Surrogate-model predictions

Fm-3m Au(110) on top of Fm-3m CsH(100); ML-r2SCAN+rVV10 (remark: this method failed a lab check: work of separation); separation work: 1.09 J/m^2
P2_1/c Co2Al9(101) on top of P6_3/mmc PdTe(0001); ML-r2SCAN+rVV10; separation work: 2.96 J/m^2
Al(001) on Si2N2O(110) (sinoite structure); ML-r2SCAN+rVV10 (remark: this method failed its lab check); ideal work of separation (W_sep): 1.58 J/m^2
Pm-3m Pd3Sn(111) on top of Pm-3m Ni3Si(100); ML-r2SCAN+rVV10; separation work: 3.94 J/m^2
film of Pd(111) on LaInO3(001) (orthorhombic perovskite structure); ML-r2SCAN+rVV10 (remark: this method failed a lab check: a work of adhesion's change between two substrates); ideal work of separation (W_sep): 1.68 J/m^2
P6_3/mmc VP(10-10) on top of Fm-3m Pb(100); ML-r2SCAN+rVV10; separation work: 1.08 J/m^2
Pm-3m MgPd(110) on top of P6_3/mmc GaS(0001); ML-r2SCAN+rVV10 (remark: this method failed a lab check: work of separation); separation work: 0.6 J/m^2
P6_3/mmc Ru(0001) on top of R-3m KYS2(10-11); ML-r2SCAN+rVV10 (remark: this method failed a lab check: work of separation); separation work: 1.34 J/m^2
P63/mmc NiAs(10-10) on P63mc AlN(11-20); ML-r2SCAN+rVV10 (remark: this method failed a lab check: work of separation); separation work: 1 J/m^2
I4/mmm BaO2(001) on top of Fm-3m Rb2O(110); ML-r2SCAN+rVV10; separation work: 0.5 J/m^2
Cmcm TaB(010) on top of P6_3/m Nb3S4(10-10); ML-r2SCAN+rVV10; separation work: 3.12 J/m^2
Imma MgB7(010) on top of I4/mmm Ba2SnO4(001); ML-r2SCAN+rVV10; separation work: 1.48 J/m^2